amorphous Ga<sub>13</sub>Ge<sub>40</sub>Se<sub>11</sub>Si<sub>36</sub> by ML-r²SCAN+rVV10 (remark: a learned potential made the glass) => density ρ 4.45 g/cm³
Si2S3Se (space group P21), (100) surface by ML-r²SCAN+rVV10 => ionization energy 6.41 eV